Machine-learning estimates for possibly hypothetical materials.

- β-Al<sub>1.5</sub>Ga<sub>0.5</sub>O<sub>3</sub>–β-In<sub>0.25</sub>Ga<sub>1.75</sub>O<sub>3</sub> heterointerface (substrate: β-Ga<sub>2</sub>O<sub>3</sub>(−201)): an ML model of a dielectric-dependent hybrid with spin–orbit coupling (remark: this method failed a lab check) valence band offset of β-Al<sub>1.5</sub>Ga<sub>0.5</sub>O<sub>3</sub> with respect to β-In<sub>0.25</sub>Ga<sub>1.75</sub>O<sub>3</sub> -0.49 eV
- Ba<sub>0.5</sub>Ca<sub>0.5</sub>Zr<sub>0.5</sub>Hf<sub>0.5</sub>O<sub>3</sub>–KTaO<sub>3</sub> heterointerface (substrate: KTaO<sub>3</sub>(001)): an ML model of a dielectric-dependent hybrid with spin–orbit coupling (remark: this method failed a lab check) valence band offset of Ba<sub>0.5</sub>Ca<sub>0.5</sub>Zr<sub>0.5</sub>Hf<sub>0.5</sub>O<sub>3</sub> with respect to KTaO<sub>3</sub> -0.17 eV
- LaAl<sub>0.5</sub>Y<sub>0.5</sub>O<sub>3</sub>–LaScO<sub>3</sub> heterointerface (substrate: LaInO<sub>3</sub>(001)): an ML model of a dielectric-dependent hybrid with spin–orbit coupling (remark: this method failed a lab check) valence band offset of LaAl<sub>0.5</sub>Y<sub>0.5</sub>O<sub>3</sub> with respect to LaScO<sub>3</sub> -0.02 eV
- K<sub>0.5</sub>Ag<sub>0.5</sub>Nb<sub>0.5</sub>Sb<sub>0.5</sub>O<sub>3</sub>–KTaO<sub>3</sub> heterointerface (substrate: KNbO<sub>3</sub>(001)): an ML model of a dielectric-dependent hybrid with spin–orbit coupling (remark: this method failed a lab check) valence band offset of K<sub>0.5</sub>Ag<sub>0.5</sub>Nb<sub>0.5</sub>Sb<sub>0.5</sub>O<sub>3</sub> with respect to KTaO<sub>3</sub> 0.11 eV
- NaNbO<sub>3</sub>–K<sub>0.5</sub>Ag<sub>0.5</sub>NbO<sub>3</sub> heterointerface (substrate: SrTiO<sub>3</sub>(001)): an ML model of a dielectric-dependent hybrid with spin–orbit coupling (remark: this method failed a lab check) valence band offset of NaNbO<sub>3</sub> with respect to K<sub>0.5</sub>Ag<sub>0.5</sub>NbO<sub>3</sub> -0.65 eV
- β-Al<sub>0.25</sub>In<sub>0.5</sub>Ga<sub>1.25</sub>O<sub>3</sub>–β-Al<sub>1.5</sub>Ga<sub>0.5</sub>O<sub>3</sub> heterointerface (substrate: β-Ga<sub>2</sub>O<sub>3</sub>(001)): an ML model of a dielectric-dependent hybrid with spin–orbit coupling (remark: this method failed a lab check) valence band offset of β-Al<sub>0.25</sub>In<sub>0.5</sub>Ga<sub>1.25</sub>O<sub>3</sub> with respect to β-Al<sub>1.5</sub>Ga<sub>0.5</sub>O<sub>3</sub> 0.48 eV
- β-AlIn0.25Ga0.75O3/β-In0.25Ga1.75O3 on β-Al0.75In0.25GaO3(001): an ML model of a dielectric-dependent hybrid with spin–orbit coupling (remark: this method failed a lab check) valence band offset of β-AlIn<sub>0.25</sub>Ga<sub>0.75</sub>O<sub>3</sub> with respect to β-In<sub>0.25</sub>Ga<sub>1.75</sub>O<sub>3</sub> -0.15 eV
- NaNbO3/PbTiO3 on KTaO3(001): an ML model of a dielectric-dependent hybrid with spin–orbit coupling (remark: this method failed a lab check) valence band offset of NaNbO<sub>3</sub> with respect to PbTiO<sub>3</sub> -1.01 eV
- β-Al<sub>1.25</sub>In<sub>0.5</sub>Ga<sub>0.25</sub>O<sub>3</sub>–β-Al<sub>1.5</sub>In<sub>0.25</sub>Sc<sub>0.25</sub>O<sub>3</sub> heterointerface (substrate: β-Al<sub>0.5</sub>In<sub>0.25</sub>Ga<sub>1.25</sub>O<sub>3</sub>(010)): an ML model of a dielectric-dependent hybrid with spin–orbit coupling (remark: this method failed a lab check) valence band offset of β-Al<sub>1.25</sub>In<sub>0.5</sub>Ga<sub>0.25</sub>O<sub>3</sub> with respect to β-Al<sub>1.5</sub>In<sub>0.25</sub>Sc<sub>0.25</sub>O<sub>3</sub> 0.04 eV
- La<sub>0.5</sub>Y<sub>0.5</sub>ScO<sub>3</sub>–NaSbO<sub>3</sub> heterointerface (substrate: SrZrO<sub>3</sub>(001)): an ML model of a dielectric-dependent hybrid with spin–orbit coupling (remark: this method failed a lab check) valence band offset of La<sub>0.5</sub>Y<sub>0.5</sub>ScO<sub>3</sub> with respect to NaSbO<sub>3</sub> 0.33 eV
- PbSnO<sub>3</sub>–Ba<sub>0.5</sub>Pb<sub>0.5</sub>HfO<sub>3</sub> heterointerface (substrate: BaSnO<sub>3</sub>(001)): an ML model of a dielectric-dependent hybrid with spin–orbit coupling (remark: this method failed a lab check) valence band offset of PbSnO<sub>3</sub> with respect to Ba<sub>0.5</sub>Pb<sub>0.5</sub>HfO<sub>3</sub> 0.03 eV
- Ba<sub>0.5</sub>Ca<sub>0.5</sub>HfO<sub>3</sub>–PbHf<sub>0.25</sub>Ge<sub>0.75</sub>O<sub>3</sub> heterointerface (substrate: AgTaO<sub>3</sub>(001)): an ML model of a dielectric-dependent hybrid with spin–orbit coupling (remark: this method failed a lab check) valence band offset of Ba<sub>0.5</sub>Ca<sub>0.5</sub>HfO<sub>3</sub> with respect to PbHf<sub>0.25</sub>Ge<sub>0.75</sub>O<sub>3</sub> -1.14 eV
- KNbO<sub>3</sub>–SrHfO<sub>3</sub> heterointerface (substrate: PrScO<sub>3</sub>(001)): an ML model of a dielectric-dependent hybrid with spin–orbit coupling (remark: this method failed a lab check) valence band offset of KNbO<sub>3</sub> with respect to SrHfO<sub>3</sub> 0.56 eV
- YScO<sub>3</sub>–BaTiS<sub>3</sub> heterointerface (substrate: NdScO<sub>3</sub>(001)): an ML model of a dielectric-dependent hybrid with spin–orbit coupling (remark: this method failed a lab check) valence band offset of YScO<sub>3</sub> with respect to BaTiS<sub>3</sub> -0.33 eV
- β-Al<sub>0.75</sub>Ga<sub>1.25</sub>O<sub>3</sub>–β-Al<sub>0.5</sub>In<sub>0.5</sub>GaO<sub>3</sub> heterointerface (substrate: β-Al<sub>0.5</sub>Ga<sub>1.5</sub>O<sub>3</sub>(−201)): an ML model of a dielectric-dependent hybrid with spin–orbit coupling (remark: this method failed a lab check) valence band offset of β-Al<sub>0.75</sub>Ga<sub>1.25</sub>O<sub>3</sub> with respect to β-Al<sub>0.5</sub>In<sub>0.5</sub>GaO<sub>3</sub> -0.56 eV
- β-Al<sub>1.25</sub>In<sub>0.25</sub>Ga<sub>0.5</sub>O<sub>3</sub>–β-Sc<sub>2</sub>O<sub>3</sub> heterointerface (substrate: β-Ga<sub>2</sub>O<sub>3</sub>(010)): an ML model of a dielectric-dependent hybrid with spin–orbit coupling (remark: this method failed a lab check) valence band offset of β-Al<sub>1.25</sub>In<sub>0.25</sub>Ga<sub>0.5</sub>O<sub>3</sub> with respect to β-Sc<sub>2</sub>O<sub>3</sub> -0.24 eV